Properties predicted by machine learning for real and hypothetical materials:

ML-r2SCAN meta-GGA gives Sr<sub>6</sub>PtZr<sub>5</sub>O<sub>18</sub> (space group C2/m, monoclinic) a predicted band gap of 2.8 eV.
ML-r2SCAN+rVV10 gives K<sub>2</sub>TlBTe<sub>4</sub> (space group I-42m, tetragonal) a hole mass of 0.7 m_e.
ML-r2SCAN with HSE06 band edges predicts that the interface between Pt<sub>3</sub>Zn and InGaAs<sub>2</sub>(110) (remark: this method failed a lab check) has an electron barrier of 0.0 eV.
ML-r2SCAN meta-GGA predicts that Zn<sub>3</sub>TeS<sub>2</sub> (space group Fdd2, orthorhombic) has a hole mass of 0.7 m_e.
ML-r2SCAN meta-GGA predicts that Sc<sub>4</sub>MgPdCu<sub>2</sub> (space group R-3m, rhombohedral) has a plasma frequency of 3.7 eV.
ML-r2SCAN meta-GGA gives Ba<sub>4</sub>RhGa<sub>3</sub> (space group Pmm2, orthorhombic) a shear modulus of 9 GPa.
ML-HSEsol gives CsPaS<sub>3</sub> (space group Pnma, orthorhombic) a formation energy of -1.8 eV/atom.
ML-r2SCAN meta-GGA predicts that Gd2Se4O11 (space group C2/c) has a hole mass of 4 m_e.
ML-r2SCAN+rVV10 gives LiDyO<sub>2</sub> (space group Pnma, orthorhombic) a mean electron effective mass of 1.0 m_e.
ML-HSE06 hybrid DFT predicts that Ba3Lu2UO9 (space group R-3m) has a predicted band gap of 3.6 eV.
ML-r2SCAN with HSE06 band edges gives N vacancy in YSc2Al21N24 (space group C222) (in the growth that favours it most) (remark: further charges may be stable) a formation energy with Fermi level in mid gap of 1.1 eV.
ML-r2SCAN meta-GGA gives TiPtSn (space group Ibca, orthorhombic) a mean electron effective mass of 1.2 m_e.